Machine-learning estimates for known or invented materials (not first-principles results):

Within ML-r2SCAN+rVV10, amorphous 92.3Y2O3·7.7HfO2 (remark: a learned potential made the glass) is found to have a dens. of 5.3 g/cm3.